ML-r²SCAN with HSE06 band edges gives interstitial hydrogen in diamond (C) (remark: further charges may be stable) a (1+/0) donor level below the conduction band of 3.51 eV. ML-DFT (r2SCAN) predicts that tetragonal RhInP2O8 in No. 119 has an electron effective mass mn* (density of states) of 3.8 m₀. ML-DFT (r2SCAN) gives tetragonal In3Zr6Ca3N10 in No. 139 a ρ0 × λ of 29.6 ×10⁻¹⁶ Ω m². ML-r²SCAN shifted to the HSE06 gap gives triclinic PbAgPaLiF8 in No. 1 a photovoltaic efficiency limit of a 0.5 μm film from direct optical transitions of 1.2 %. ML-DFT (r2SCAN) gives orthorhombic PdCo2La2 in No. 65 an absorptive part of the interband relative permittivity at 1.25 eV of 28.2. ML-DFT (r2SCAN) gives monoclinic CsSiP2O7F in No. 4 a characteristic Debye temperature Θ of 370 K. ML-DFT (r2SCAN) predicts that tetragonal Mn4SrPoSb in No. 139 has a site magnetic moment (max.) of 4.2 μ_B. ML-DFT (r2SCAN) predicts that Na2PdCl4 in Pnma has a valence-band density-of-states effective mass of 7.6 m₀. ML-DFT (r2SCAN) predicts that cubic HgZn7Se16 in No. 205 has a θD (from mean phonon frequency) of 256 K. ML-r²SCAN+rVV10 gives Hf(0001) on Mo2B(101) (CuAl2 structure) (remark: this method failed a lab check) a W_adh (upper limit 2 × metal surface energy) of 4.40 J m-2. ML-r²SCAN+rVV10 predicts that monoclinic Ru3TiHf2Se12 in No. 8 has an AU of 3.2. ML-DFT (r2SCAN) gives Na2In2IrPtF14 in P-1 a magnetisation μ0M of 0.039 T. ML-DFT (r2SCAN) gives Zn2As2O7 in P21/c a predicted Eg (direct) of 2.82 eV. ML-DFT (r2SCAN) gives orthorhombic Zn2Ag10Ba in No. 69 a ρ0 × λ of 16.4 ×10⁻¹⁶ Ω m². ML-r²SCAN+rVV10 gives rhombohedral Au3K2CsP2 in No. 166 an E_coh with spin-orbit coupling of 3.25 eV per atom. ML-DFT (r2SCAN) gives Nb36ReGe23 in Pmm2 a magnitude of the spin polarization at the Fermi level of 1.8 %.